Values estimated by a neural network for known or invented materials (not first-principles results):

crystal & space group & case & theory & remark & result \\
\hline
cubic Tl$_5$Nb$_2$S$_4$Cl$_9$ & F$\bar{4}$3m, no. 216 & - & ML-r2SCAN+rVV10 & - & hole mass 3.1 m_e \\
BaHf0.75Ge0.25O3/KNbO3 on PbHfO3(001) & - & - & an ML model of a dielectric-dependent hybrid + spin-orbit coupling & this method failed a lab check & hole barrier from the first layer into the second -0.5 eV \\
orthorhombic Ba$_2$Ga$_2$O$_5$ & Cccm, no. 66 & - & ML-r2SCAN & - & electronic permittivity 3.6 \\
MoRu on amorphous Al2O3 & - & - & ML-r2SCAN & a learned potential made the glass; this method failed a lab check & effective work function 4.2 eV \\
Zr3MoN & Pm-3m & (111) surface & ML-r2SCAN & - & work function 4.3 eV \\
In$_x$Ga$_{1-x}$P (x = 0.25)/Al$_{0.25}$Ga$_{0.75}$As$_{0.75}$Sb$_{0.25}$ heterojunction (substrate: AlAs(001)) & - & - & ML-HSE06 + spin-orbit coupling & this method failed a lab check & hole barrier from the first layer into the second -0.6 eV \\
amorphous SiO2/HfO2 with an oxide layer of 75% P and 25% Sn & - & - & ML-r2SCAN & a learned potential made the glass; this method failed a lab check; the HfO2 is largely crystalline & threshold shift -0.42 V \\
tetragonal LaIrZn$_5$ & P4/mmm, no. 123 & Zn/Ir site exchange, charge: 0 & ML-r2SCAN & - & energy to exchange two nearby atoms 0.8 eV \\
TiTe$_2$ (0001) (P$\bar{3}$m1)/SnO$_2$ (110) (P4$_2$/mnm) stack & - & - & ML-r2SCAN+rVV10 with HSE06 band edges & this method failed a lab check & electron barrier -0.2 eV \\
Ac2TiCd4Fe4O15 & P-4 & - & ML-r2SCAN+U & - & shear modulus 50 GPa \\
Y5NiSnPb2 & P63/mcm & - & ML-r2SCAN & - & plasma frequency 2.0 eV \\
Mg3S2 & R-3m & (0001) surface & ML-RPBE & - & adsorption energy of H by RPBE -0.5 eV \\
Au (001) in contact with TeO$_2$ (101) & - & - & ML-r2SCAN+rVV10 with HSE06 band edges & - & electron barrier 1.8 eV \\
amorphous Ca$_{27}$Fe$_{13}$Ti$_{60}$ & - & - & ML-r2SCAN & a learned potential made the glass; the modulus is about 15% above a fully relaxed glass's & Young's modulus 43 GPa \\
hexagonal ZnCdSe$_2$ & P6$_3$mc, no. 186 & zinc vacancy migration, ion charge: 2, path: the easiest & ML-HSE06 on a learned potential's paths & - & migration barrier 1.2 eV \\
orthorhombic Sr$_3$Al & Cmcm, no. 63 & - & ML-r2SCAN & - & plasma frequency 2.0 eV \\